README: all listed values are machine-learned estimates of what the stated method would give and should not be cited as calculations or measurements. Some random noise has been added.

ML-estimated HSE06 puts the neutral binding energy (referenced to the two isolated neutral defects, positive if pairing is favoured) for interstitial Cr and the Ni interstitial side by side in MoS2 (P63/mmc) at about 1.1 eV.
For reference, the ML-estimated r2SCAN relaxed separation energy per unit area for a film of Al(111) on MgB-ended MgB2(10-14) (aluminium diboride structure) with 5.8 atoms/nm² of O at the interface (remark: not checked against measurements) is 1.93 J/m2.
Property: relaxed separation work (lower of the values for leaving the impurity on the film or on the substrate); system: the interface between Rh(111) and α-cristobalite-type SiO2(101) containing a sheet density of 3.7e14 F atoms per cm² (remark: this method failed a lab check: a work of adhesion's change between two substrates); ML-estimated r2SCAN+rVV10 value: about 0.87 J/m².
Within ML-estimated HSE06, the binding energy (neutral pair relative to its separate neutral parts, positive if bound) for Se occupying one Ge site and substitutional C side by side in Ge (Fd-3m) comes to 1.0 eV.
Using ML-estimated HSE06, we find that the pair binding energy (neutral charge states, negative if unbound) for Nb at a site normally held by Ge directly beside an interstitial Mn atom in germanium is about 1.8 eV.
What does ML-estimated HSE06 give for the defect-defect binding energy of a complex of N on the O sublattice and a vacant Hf site at nearest-neighbour separation in monoclinic HfO2 (remark: all defects neutral)? about 2.2 eV.
Result for the C_Ge substitutional defect adjacent to N substituting for Ge in SiGe (remark: all defects neutral), ML-estimated HSE06 level, binding energy: 0.89 eV.
